ML estimates (not first-principles results)

Na2Mn2(C2O4)3·2H2O (space group P21/c) by ML-r2SCAN+U -> energy of formation -1.48 eV/atom